Surrogate-model predictions

compound & symmetry & case & method & remark & result \\
\hline
zincblende gallium arsenide & F-43m & Al-vacancy pair (Al_{Ga}–V_{Ga}) & surrogate hybrid DFT (HSE06) & shallow levels aren't counted & (2−/3−) thermodynamic transition level above the valence band edge 0.74 eV \\
4H-silicon carbide & - & Au-F pair (Au_{C}–F_{i}) & estimated hybrid DFT (HSE06) & shallow levels aren't counted & (2+/+) thermodynamic transition level above the valence band edge 0.48 eV \\
sapphire (alumina) & - & N-Be pair (N_{O}–Be_{i}) & ML-hybrid DFT (HSE06) & shallow levels aren't counted & (3+/2+) thermodynamic transition level above the valence band edge 0.52 eV \\
rutile germanium dioxide & - & Al-Na pair (Al_{Ge}–Na_{Ge}) & ML-predicted hybrid DFT (HSE06) & shallow levels aren't counted & (−/2−) thermodynamic transition level above the valence band edge 1.27 eV \\
rhombohedral lanthanum aluminate & - & Fe-vacancy pair (Fe_{La}–V_{La}) & surrogate hybrid DFT (HSE06) & shallow levels aren't counted & (−/2−) thermodynamic transition level above the valence band edge 0.84 eV \\
silicon-I & - & Be-Ga pair (Be_{Si}–Ga_{Si}) & ML-estimated hybrid DFT (HSE06) & shallow levels aren't counted & (2−/3−) thermodynamic transition level above the valence band edge 0.95 eV \\
bixbyite indium oxide & - & Be-O pair (Be_{In}–O_{i}) & ML-hybrid DFT (HSE06) & shallow levels aren't counted & (+/0) thermodynamic transition level above the valence band edge 1.37 eV \\
zircon-type hafnium silicate & - & Fe-In pair (Fe_{Hf}–In_{Hf}) & estimated hybrid DFT (HSE06) & shallow levels aren't counted & (0/−) thermodynamic transition level above the valence band edge 1.07 eV \\
wurtzite beryllium oxide & P63mc & Se-vacancy pair (Se_{O}–V_{Be}) & ML-predicted hybrid DFT (HSE06) & shallow levels aren't counted & (0/−) thermodynamic transition level above the valence band edge 3.1 eV \\
monoclinic zirconia & - & Cd-Si pair (Cd_{Zr}–Si_{Zr}) & surrogate hybrid DFT (HSE06) & shallow levels aren't counted & (0/−) thermodynamic transition level above the valence band edge 1.31 eV \\
ordered Hf0.5Zr0.5O2 & Pc & Al-W pair (Al_{Hf}–W_{Hf}), an ordered alloy & ML-hybrid DFT (HSE06) & shallow levels aren't counted & (0/−) thermodynamic transition level above the valence band edge 3.73 eV \\
zincblende aluminum arsenide & F-43m & Ge-Si pair (Ge_{Al}–Si_{Al}) & ML-predicted hybrid DFT (HSE06) & shallow levels aren't counted & (2+/+) thermodynamic transition level above the valence band edge 1.98 eV \\